Calculated results with some random noise added

monoclinic HfO2 (P21/c), C on O's site next to W on Hf's site; approximate DFT-HSE06 (remark: the host may rearrange around C_O–W_Hf(+7); C_O–W_Hf(+7) may not be converged; C_O–W_Hf can rearrange into a lower defect); binding energy (positive if they attract) (C_O(+5) + W_Hf(+2) → C_O–W_Hf(+7)): -0.98 eV
monoclinic O2Zr, N–H complex (N_O–H_i); approximate DFT-HSE06; binding energy (positive if they attract) (Fermi level at the conduction band's bottom): -0.09 eV
diamond cubic Si, Ge–Cl complex (Ge_Si–Cl_i); approximate DFT-HSE06; binding energy (positive if they attract) (Ge_Si(0) + Cl_i(+1) → Ge_Si–Cl_i(+1)): -0.29 eV
β-Ga2O3 (C2/m), C–Ti complex (CO–TiGa); approximate DFT-HSE06 (remark: the host may rearrange around C_O(+2)); binding energy (positive if they attract) (C_O(+2) + Ti_Ga(+1) → C_O–Ti_Ga(+3)): -0.33 eV
4H-SiC (P63mc), Mg on Si's site next to vanadium (V, which isn't a vacancy) on Si's site; approximate DFT-HSE06; transition level above valence band (0/-1): 0.84 eV
rutile (O2Ti), F–vacancy complex (FO–VO); approximate DFT-HSE06 (remark: sensitive to the host's soft mode); binding energy (positive if they attract) (F_O(0) + v_O(0) → F_O–v_O(0)): 0.03 eV
wurtzite GaN (P63mc), B–C complex (BGa–CN); approximate DFT-HSE06; transition level below conduction band (0/-1): 2.42 eV
SnO (P4/nmm), Ta migration by the interstitial mechanism, tetragonal, charge +3; approximate DFT-r2SCAN (remark: r2SCAN's barrier changed by +0.70 eV from the smaller supercell to the larger, so it may not be converged in the cell's size); migration barrier (within the (0 0 1) plane): 2.06 eV
tetragonal O3SrTi, migration of the Sb interstitial, 5+ charge state; approximate DFT-r2SCAN; migration barrier (in all three dimensions): 3.96 eV
rutile GeO2, migration of the C interstitial, 2+ charge state; approximate DFT-r2SCAN; migration barrier (in all three dimensions): 3.65 eV
MgO (Fm-3m), F on O's site next to Sc on Mg's site; approximate DFT-HSE06; binding energy (positive if they attract) (Fermi level at mid-gap): -0.51 eV
bixbyite In2O3, Fe–vacancy pair moving on the In sublattice, 3- charge state, unpaired electrons: 5; approximate DFT-r2SCAN; migration barrier (in all three dimensions): 1.93 eV
w-AlN, Y–Zr complex (YAl–ZrAl); approximate DFT-HSE06; transition level above valence band (+1/0): 4.59 eV
cubic Y2O3 (Ia-3), N on O's site next to Si on Y's site; approximate DFT-HSE06 (remark: N_O–Si_Y(+5) has rearranged away from the named sites; N_O–Si_Y(+5) may not be converged); binding energy (positive if they attract) (N_O(+4) + Si_Y(+1) → N_O–Si_Y(+5)): 0.41 eV
beta-Si3N4 (P63/m), Si on N's site next to interstitial O; approximate DFT-HSE06 (remark: Si_N–O_i can rearrange into a lower defect; the host may rearrange around O_i(-2)); binding energy (positive if they attract) (Si_N(+1) + O_i(-2) → Si_N–O_i(-1)): 3.16 eV
ordered Hf0.5Zr0.5O2 (Pc), Mg–H complex (Mg_Hf–H_i), long-range-ordered alloy; approximate DFT-HSE06 (remark: the host may rearrange around Mg_Hf–H_i(+1)); transition level below conduction band (+1/-1): 4.46 eV
cubic O3Sc2, Mg–vacancy complex (MgSc–VO); approximate DFT-HSE06 (remark: at or just beyond a band edge in HSE06); transition level above valence band (-1/-2): 6.28 eV
BeO (P63mc), Pt migration by the interstitial mechanism, wurtzite, charge 0; approximate DFT-HSE06; migration barrier (within the (0 0 1) plane): 1 eV
rutile SnO2 (P42/mnm), Sb on Sn's site next to a vacancy of Sn; approximate DFT-HSE06 (remark: the host may rearrange around Sb_Sn–v_Sn(0); Sb_Sn–v_Sn can rearrange into a lower defect); transition level above valence band (0/-2): 1.84 eV
diamond-cubic Ge, Ga–F complex (Ga_Ge–F_i); approximate DFT-HSE06; binding energy (positive if they attract) (between neutral defects): 0.39 eV
sinoite (N2OSi2), H–H complex (H_i–H_i); approximate DFT-HSE06; binding energy (positive if they attract) (H_i(+1) + H_i(+1) → H_i–H_i(+2)): -0.83 eV
hexagonal BN, C–H complex (C_B–H_i); approximate DFT-HSE06; transition level below conduction band (+2/0): 4.36 eV
cubic diamond (C), Al–N complex (AlC–NC); approximate DFT-HSE06; binding energy (positive if they attract) (Al_C(-1) + N_C(+1) → Al_C–N_C(0)): 3.26 eV
HfSiO4 (I41/amd), Sb migration by the interstitial mechanism, zircon-type, charge -1; approximate DFT-HSE06; migration barrier (along [0 0 1]): 0.47 eV